Machine-learning estimates, not calculations

With estimated r²SCAN+rVV10, we obtain for hexagonal chromium disilicide (10$\bar{1}$0) with a spinel zinc rhodium oxide (110) overlayer an ideal work of separation (W$_{sep}$) of 4.3 J m-2.
Calculations on Pnma Ir2Si(100) on Fd-3m YRh2(110) with estimated r²SCAN+rVV10 yield an ideal work of separation (W$_{sep}$) of 4.4 J m-2.
With estimated r²SCAN+rVV10, we obtain for orthorhombic Sr$_{2}$PdO$_{3}$(001) with a tetragonal Ba$_{2}$ZnN$_{2}$(110) overlayer an ideal work of separation (W$_{sep}$) of 0.7 J m-2.
Calculations on Pm-3m ZrIr3(100) on P4/mmm CoPt(101) with estimated r²SCAN+rVV10 yield an ideal work of separation (W$_{sep}$) of 4.5 J m-2.
With estimated r²SCAN+rVV10, we obtain for Zr(0001) on VN(110) (rock salt structure) (remark: this method has passed no lab check, and failed one on pairs that react) a separation work of 4.8 J m-2.
Calculations on tetragonal dititanium nitride (210) with a NaCl-type ThGe(100) overlayer with estimated r²SCAN+rVV10 yield an ideal work of separation (W$_{sep}$) of 2.4 J m-2.
Calculations on Pnma IrSi(011) on Fm-3m LaN(100) with estimated r²SCAN+rVV10 (remark: this method failed a lab check: work of separation) yield an ideal work of separation (W$_{sep}$) of 2.3 J m-2.
With estimated r²SCAN+rVV10, we obtain for P-3m1 CaCd2Sb2(0001) on Pn-3m SiC2N4(111) an ideal work of separation (W$_{sep}$) of 0.9 J m-2.
Calculations on rhombohedral KErTe$_{2}$(0001) with an orthorhombic YGe(010) overlayer with estimated r²SCAN+rVV10 (remark: this method failed a lab check: work of separation) yield an ideal work of separation (W$_{sep}$) of 0.5 J m-2.
Calculations on tetragonal zirconium monosulfide (001) with a hexagonal terbium(10$\bar{1}$0) overlayer with estimated r²SCAN+rVV10 yield an ideal work of separation (W$_{sep}$) of 2 J m-2.
With estimated r²SCAN+rVV10, we obtain for pyrochlore bismuth ruthenate (100) with a CrB-type nickel monoboride (010) overlayer an ideal work of separation (W$_{sep}$) of 1.2 J m-2.
With estimated r²SCAN+rVV10, we obtain for calcium tungstate (112) covered by tin(100) (remark: this method failed a lab check: a work of adhesion's change between two substrates) a separation work of 0.5 J m-2.